Q: What does ML-r²SCAN give for Sr2NbV4In13Ir2 (space group No. 71)?
A: The unscreened plasma frequency is 1.78 eV.

Q: What does ML-r²SCAN give for Bi2MnIr3 (space group No. 166)?
A: The unscreened plasma frequency is 3.43 eV.

Task: estimate the ML-r²SCAN result for Ca3Ga2Ge2 (space group C2/m).
Answer: unscreened plasma frequency 3.11 eV

Q: What does ML-r²SCAN give for BaCaMg (space group No. 129)?
A: The unscreened plasma frequency is 2.76 eV.

Task: estimate the ML-r²SCAN result for CaY5Ga5Pd4Pt4 (space group No. 123).
Answer: unscreened plasma frequency 3.90 eV

Q: What does ML-r²SCAN give for Yb3GeS (space group Pnma)?
A: The unscreened plasma frequency is 0.81 eV.

Task: estimate the ML-r²SCAN result for La7Pt5 (space group No. 12).
Answer: unscreened plasma frequency 2.43 eV

Task: estimate the ML-r2SCAN+rVV10 result for Zn5CoCu4Te4Rh (space group No. 111).
Answer: unscreened plasma frequency 2.41 eV

Q: What does ML-r²SCAN give for Sc2Rh3Ru3 (space group Pmmm)?
A: The unscreened plasma frequency is 5.56 eV.

Task: estimate the ML-r²SCAN result for Mg6Al3Ni8Ge3Pt4 (space group No. 1).
Answer: unscreened plasma frequency 3.82 eV

Q: What does ML-r²SCAN give for ScInSi (space group No. 187)?
A: The unscreened plasma frequency is 2.98 eV.

Q: What does ML-r²SCAN give for La6InMg (space group No. 123)?
A: The unscreened plasma frequency is 3.05 eV.

Task: estimate the ML-r²SCAN result for La5Sc5Ga8Au2 (space group P-4m2).
Answer: unscreened plasma frequency 1.81 eV

Q: What does ML-r²SCAN give for MoPdPt4 (space group No. 123)?
A: The unscreened plasma frequency is 6.23 eV.

Q: What does ML-r²SCAN give for Mg2Co3Ga (space group No. 166)?
A: The unscreened plasma frequency is 4.18 eV.

Q: What does ML-r²SCAN give for V3CrCo (space group No. 12)?
A: The unscreened plasma frequency is 3.35 eV.

Task: estimate the ML-r²SCAN result for Gd2GaFe6IrAu (space group No. 6).
Answer: unscreened plasma frequency 2.54 eV

Task: estimate the ML-r²SCAN result for Au2CoRuAs2 (space group No. 148).
Answer: unscreened plasma frequency 2.87 eV

Task: estimate the ML-r²SCAN result for ordered YSe0.2S0.8 (space group No. 12).
Answer: unscreened plasma frequency 5.12 eV

Q: What does ML-r²SCAN give for ThCo2Sn2 (space group No. 129)?
A: The unscreened plasma frequency is 2.54 eV.

Task: estimate the ML-r²SCAN result for Zr12TaZn15Te2Mo3Rh (space group No. 123).
Answer: unscreened plasma frequency 2.10 eV

Task: estimate the ML-r²SCAN result for Ti15Nb2N10 (space group No. 166).
Answer: unscreened plasma frequency 2.68 eV

Task: estimate the ML-r²SCAN result for Ba2CrN3 (space group No. 166).
Answer: unscreened plasma frequency 1.74 eV

Task: estimate the ML-r²SCAN result for Mo3CrMg4 (space group No. 164).
Answer: unscreened plasma frequency 3.01 eV

Task: estimate the ML-r2SCAN, from the Fermi surface result for MgIr3 (space group R-3m).
Answer: average plasma frequency ω_p 4.93 eV

Q: What does ML-r²SCAN give for MoIrSi4 (space group No. 12)?
A: The unscreened plasma frequency is 3.56 eV.

Task: estimate the ML-r2SCAN+rVV10 result for La4Sb2SSe (space group No. 10).
Answer: unscreened plasma frequency 3.39 eV

Task: estimate the ML-r²SCAN result for Sr4HZn2 (space group No. 12).
Answer: unscreened plasma frequency 2.59 eV

Q: What does ML-r²SCAN give for Ti3Pt2Mg2 (space group No. 166)?
A: The unscreened plasma frequency is 2.33 eV.

Task: estimate the ML-r²SCAN result for LaNbSn2 (space group I41/amd).
Answer: unscreened plasma frequency 2.44 eV

Q: What does ML-r²SCAN give for Y2Au3Ga5 (space group Cmc21)?
A: The unscreened plasma frequency is 3.56 eV.

Task: estimate the ML-r²SCAN result for EuHf3PtN2 (space group No. 99).
Answer: unscreened plasma frequency 2.73 eV